Values estimated by a neural network for possibly hypothetical materials (not first-principles results).

ML-r2SCAN+rVV10 run on NbNi2Te3 (P21/m) finished: elastic stiffness constant C66 = 16 GPa
ML-r²SCAN run on Sc5Co2Au4 (Pbam) finished: elastic stiffness constant C66 = 49 GPa
ML-r²SCAN run on Y6Ru5Sn (Immm) finished: elastic stiffness constant C66 = 45 GPa
ML-r²SCAN run on Sr2AgZnPt2 (Ibam) finished: elastic stiffness constant C66 = 26 GPa